Machine-learning estimates, not calculations

{"formula": "anatase TiO2", "sg": "I41/amd", "case": "Re_Ti substitution paired with a Te_O substitution", "xc": "surrogate HSE06", "binding energy of the neutral pair [eV]": 0.31}